Approximate values from a learned model for real and hypothetical materials

| Compound | Symmetry | Functional | Remark | Result |
|---|---|---|---|---|
| Li2Cu3Ge | R-3m | ML-r2SCAN | - | ΔEf -0.17 eV per atom |
| junction between Cd0.4375Mg0.5625S0.875Te0.125 and GaAs on a (001) InP substrate | - | ML-HSE06+SOC | this method failed a lab check | Ev(Cd0.4375Mg0.5625S0.875Te0.125) - Ev(GaAs) -1.43 eV |